Rough figures, taken from calculations and perturbed at random.

Entry for R-3m Sb2Te3(0001) on Pbam Ca2SnO4(010): approximate r2SCAN+rVV10 with HSE06 band edges conduction offset (film less substrate) = -1.94 eV.
With exchange and correlation described by approximate HSE, the binding energy (positive if they attract) (between neutral defects) for the Ca-Ge pair (Ca(Al)–Ge(Al)) in 2H-aluminum nitride is about 4.63 eV.
Result for P42/mnm TiO2(100) on F-43m AlSb(110), approximate r2SCAN+rVV10 with HSE06 band edges level, valence offset (film less substrate): about -2.72 eV.
The approximate r²SCAN data give the activation energy of diffusion for diffusion of Ti-site Ta via Ti vacancies in hcp titanium as about 2.27 eV.
